Surrogate-model predictions

Formula & Method & Remark & Ideal work of separation (W_sep) [J m⁻²] \\
\hline
P63/mcm Ta5N6(10-10) on Fm-3m Au(100) & ML-estimated r²SCAN+rVV10 & - & 3.1 \\
BaAu₂P₄(001) (Fddd)/Ar(111) (Fm3̄m) junction & ML-estimated r²SCAN+rVV10 & - & 0.2 \\
CaAg(010) (Cmcm)/CoGe(110) (C2/m) junction & ML-estimated r²SCAN+rVV10 & - & 2.1 \\
TiB₂(0001) (P6/mmm)/MoO₃(100) (Pnma) junction & ML-estimated r²SCAN+rVV10 & this method failed a lab check: work of separation & 4.8 \\
I4/mcm Fe2B(001) on P-3m1 Pd3P2S8(0001) & ML-estimated r²SCAN+rVV10 & this method failed a lab check: work of separation & 1.1 \\
Pnma Ru2Si(001) on Pnma CaSnO3(100) & ML-estimated r²SCAN+rVV10 & this method failed a lab check: work of separation & 2.7 \\
Fe(110) (Im3̄m)/Co₂AlSi₂(0001) (P3̄m1) junction & ML-estimated r²SCAN+rVV10 & - & 4 \\
Cu₃TaTe₄(100) (P4̄3m)/KYS₂(101̄4) (R3̄m) junction & ML-estimated r²SCAN+rVV10 & - & 0.7 \\